{"compound": "Cs2BiSb", "space_group": "P21/c", "system": "Cs on Sb's site", "method": "ML-r²SCAN with HSE06 band edges", "remark": "further charges may be stable", "(0/-1) acceptor level above the valence band [eV]": 0.6}
{"compound": "amorphous Y44Ti43Si13 oxide", "method": "ML-r2SCAN meta-GGA", "remark": "a learned potential made the glass", "formation energy per atom [eV atom⁻¹]": -3.3}
{"compound": "SnCl4·5H2O", "space_group": "C2/c, #15", "method": "ML-r²SCAN+rVV10", "m_h* [m_e]": 9}
{"compound": "Rb2TiO3", "space_group": "P3_121, #152", "method": "ML-HSE06+D3", "predicted band gap [eV]": 5.4}
{"compound": "P4/nmm SrHBr(001) on F-43m ZnS(110)", "method": "ML-r²SCAN+rVV10", "remark": "this method failed a lab check", "work of separation W_sep [J/m2]": 0.2}
{"compound": "Y2ScVO6", "space_group": "R3, #146", "system": "at 300 K", "method": "ML-r2SCAN meta-GGA", "lattice thermal conductivity κ_pure of isotopically pure material [W/(m·K)]": 6}
{"compound": "Sm2Mg2TiZnBi4(01-13) surface", "space_group": "P3m1, #156", "method": "ML-r²SCAN+rVV10", "E_surf [J/m2]": 0.8}
{"compound": "ZrCo5Mo4Ir2", "space_group": "Cmmm, #65", "method": "ML-r2SCAN meta-GGA", "formation energy [eV atom⁻¹]": -0.1}
{"compound": "Zn3CuS8", "space_group": "R-3, #148", "method": "ML-r2SCAN meta-GGA", "predicted band gap [eV]": 0.0}
{"compound": "NiAg4MoRu2", "space_group": "P-1", "method": "ML-r2SCAN meta-GGA", "formation energy [eV atom⁻¹]": 0.1}
{"compound": "ZnGe2O5", "space_group": "Cmcm", "system": "Al on Ge's site", "method": "ML-r²SCAN with HSE06 band edges", "remark": "further charges may be stable", "(0/-1) acceptor level above the valence band [eV]": 1.2}
{"compound": "Ho3Pt4", "space_group": "P3_121, #152", "method": "ML-r2SCAN meta-GGA", "bulk resistivity at room temperature [uOhm cm]": 46}
{"compound": "amorphous Co73Hf12W10Y5", "method": "ML-r2SCAN meta-GGA", "remark": "a learned potential made the glass; the modulus is about 15% above a fully relaxed glass's", "Young modulus [GPa]": 139}
{"compound": "Ba/AlP(001)", "method": "ML-r2SCAN meta-GGA", "energy per unit interface area [J/m2]": -1.1}
{"compound": "Pb4Eu3BiO14", "space_group": "R-3m", "method": "ML-r2SCAN meta-GGA", "m_h* [m_e]": 3}
{"compound": "Ba4TlO", "space_group": "Cmcm, #63", "method": "ML-r2SCAN meta-GGA", "predicted band gap [eV]": 0.0}
{"compound": "Ca2AlSi(11-3) surface", "space_group": "P2_1/m, #11", "method": "ML-r2SCAN meta-GGA", "E_vac − E_F [eV]": 3.3}
{"compound": "crystalline ScSbN2 on amorphous Al2O3", "method": "ML-r2SCAN meta-GGA", "remark": "a learned potential made the glass; this method failed a lab check", "effective work function [eV]": 4.0}
{"compound": "CdGe2O5", "space_group": "Pbam, #55", "system": "Cd and Ge on each other's sites, charge: 0", "method": "ML-r2SCAN meta-GGA", "close anti-site pair energy [eV]": 3.7}
{"compound": "RbLi2TaO4", "space_group": "I-42m, #121", "method": "ML-r2SCAN meta-GGA", "m_h* [m_e]": 4}
{"compound": "Nb3B6Ru4C7", "space_group": "P-3m1", "method": "ML-r2SCAN meta-GGA", "bulk resistivity at room temperature [uOhm cm]": 29}
{"compound": "ScAl2Ag", "space_group": "Cmcm, #63", "method": "ML-r2SCAN meta-GGA", "plasma energy [eV]": 3.8}
{"compound": "Ag2MgGeTe4", "space_group": "I-4, #82", "method": "ML-r2SCAN meta-GGA", "isotopically pure average lattice thermal conductivity at room temperature (r2SCAN, BTE) [W/(m·K)]": 1.0}
{"compound": "LuCrMoRh11O22", "space_group": "Pbam, #55", "method": "ML-r²SCAN+U", "B_0 [GPa]": 234}